Estimates from a network trained on simulations:

Task: estimate the ML-r²SCAN+rVV10 with HSE06 band edges result for the cubic NaF (100)/zircon-type GdVO₄ (110) heterojunction (remark: 4f levels left out).
Answer: valence band offset ΔEv (positive if lower in the substrate) -1.52 eV

Task: estimate the ML-r²SCAN result for the V₃Rh–c-BN (110) interface.
Answer: interfacial energy per unit area (γ_int) 3.64 J/m2

Q: What does ML-r²SCAN give for Ba in dilute solid solution in fcc copper?
A: The ΔH_sol (elemental solute reference) is 4.31 eV.

Task: estimate the ML-r²SCAN result for Fe2WCa in Cmcm.
Answer: predicted bandgap energy 0.00 eV

Task: estimate the ML-r²SCAN result for a neutral In vacancy in Ta6Nb3In3Fe2Sn4 in Cm (In-rich).
Answer: formation energy E_f 3.51 eV

Q: What does ML-r²SCAN, quasi-harmonic to first order give for CaYMnSi5Rh2 in P3m1?
A: The average linear CTE at 300 K (r2SCAN) is 9.8 ppm/K.

Task: estimate the ML-r²SCAN+rVV10 result for C10H7CuN7O in P-1.
Answer: effective mass of electrons 23.3 m_e

Q: What does ML-HSE06 on a learned potential's paths give for Sn vacancy migration in SnSb₂Te₄ in R3̄m (ion charge: 2, path: the easiest)?
A: The activation energy for migration is 1.46 eV.